Machine-learning estimates, not calculations

cubic LaPb$_{3}$(111) grown on cubic VH$_{2}$(111) was studied in ML-r2SCAN+rVV10, where its work of separation equals 1.3 J/m². Ir(001) on GaPO4(01−12) (berlinite structure) was studied in ML-r2SCAN+rVV10 (remark: this method failed a lab check: a work of adhesion's change between two substrates), where its work of separation equals 1.1 J/m². Within ML-r2SCAN+rVV10, C15 NdPt$_{2}$(110) grown on α-Ti$_{3}$AlC$_{2}$(0001) is found to have a work of separation of 4.1 J/m². Within ML-r2SCAN+rVV10, orthorhombic NiGe(001) grown on rock-salt HoS(100) is found to have a work of separation of 1.6 J/m². Fd-3m Ag2MoO4(111) on P63/mmc BN(0001) was studied in ML-r2SCAN+rVV10, where its work of separation equals 0.4 J/m². Within ML-r2SCAN+rVV10, P-6m2 ZrTe(11-20) on Fd-3m Si(110) (remark: this method failed a lab check: work of separation) is found to have a work of separation of 1.8 J/m². a film of Ca(001) on LiYF$_{4}$(101) was studied in ML-r2SCAN+rVV10 (remark: this method failed a lab check: a work of adhesion's change between two substrates), where its work of separation equals 0.6 J/m². Within ML-r2SCAN+rVV10, bcc Mo(100) grown on cubic V$_{3}$Sb(100) is found to have a work of separation of 5 J/m².